Estimates, from a fitted model

# ML-estimated static dielectric constant ε(0); ML-estimated band gap E_g [electronvolts]; ML-estimated elastic modulus [GPa]
Zr3Ti2(SrO3)5 77 3.56 242
Ta2TlCrHS9 15 1.20 40.7
NdYbO3 23 4.03 185
Tb3Zn3Ge2SbO14 15 4.28 127
Mn0.3Ga1.7O3 12 3.73 200
KLu0.06N0.94O2 4.9 3.24 21.6
Na3AlH8O7 6.2 5.76 42.6
Ca2CoSe2O7 9 3.62 75
BiRuO3 39 0.10 166
SrHf0.24Ti0.76O3 180 3.28 257
O3PbTi0.67Zr0.33 [P4mm] 260 3.69 107
lithium chlorate (LiClO3) 5.7 8.09 38.6
palladium(I) chloride (PdCl) 8 1.51 31.4
Sr3MnV2CrO9 19 1.36 173
B2ClLi3O6 5.4 6.41 60
BaLa2V2O9 14 3.39 95